Machine-learning estimates for possibly hypothetical materials (not first-principles results)

When Si at infinite dilution in bcc W is calculated with ML-r²SCAN, the enthalpy of solution from the pure element is 0.53 eV.
We ran ML-GGA-PBEsol on Tc3K3AsO14 in P1 and found that its shear modulus of elasticity is 10.8 GPa.
When BaHf on amorphous HfSiO4 with 7 O/nm² between them is calculated with ML-r²SCAN (remark: a learned potential made the glass), the unrelaxed Wad is 2.29 J/m2.
When ZnPd3Ba4 in Pmm2 is calculated with ML-r²SCAN, the Drude plasma frequency is 2.72 eV.
When Na2V·5H2O in Cmcm is calculated with ML-r²SCAN, the shear modulus of elasticity is 15.8 GPa.
When the a-SiO2/a-HfO2 interface with Sm–Te oxide interlayer (cation ratio 50:50) is calculated with ML-r²SCAN (remark: a learned potential made the glass; this method failed a lab check; the HfO2 is largely crystalline), the Vth change is -0.532 V.
When Hg7KrF16 in I4/m is calculated with ML-r²SCAN, the shear modulus of elasticity is 19.1 GPa.
We ran ML-r2SCAN+rVV10 on 47.1Bi2O3-52.9GeO2 glass (mol%) (remark: a learned potential made the glass) and found that its ΔEf is -1.50 eV per atom.